Estimated by a model fitted to DFT

| Compound | Functional | Work of separation [J/m²] |
|---|---|---|
| film of CoGe2(110) on Cr(110) | ML-predicted r2SCAN+rVV10 | 3.84 |